Estimated by a model fitted to DFT

Fd-3m LiGa(111) on Cmcm NaAlF4(010)
functional: surrogate r2SCAN+rVV10
remark: this method failed a lab check: work of separation
work of separation: 0.49 J/m²

trigonal SiO₂ (10-10) on top of CaMgC₂O₆ (10-11)
functional: surrogate r2SCAN+rVV10
work of separation: 1.64 J/m²

Ag₂F (01-11) on top of SiGe (110)
functional: surrogate r2SCAN+rVV10
remark: this method failed a lab check: work of separation
work of separation: 1.83 J/m²

TiGa₃ (112) on top of HfGeTe₄ (010)
functional: surrogate r2SCAN+rVV10
remark: this method failed a lab check: work of separation
work of separation: 0.57 J/m²

WS₂ (0001) on top of ScN (100)
functional: surrogate r2SCAN+rVV10
work of separation: 0.5 J/m²

ThRh₃ (100) on top of BaTe₃ (001)
functional: surrogate r2SCAN+rVV10
remark: this method failed a lab check: work of separation
work of separation: 2.76 J/m²

LaMg₂ (100) on top of YF₃ (010)
functional: surrogate r2SCAN+rVV10
remark: this method failed a lab check: work of separation
work of separation: 0.64 J/m²

Ba (110) on a MoO₃ (100) substrate
functional: surrogate r2SCAN+rVV10
remark: this method failed a lab check: a work of adhesion's change between two substrates
work of separation: 3.84 J/m²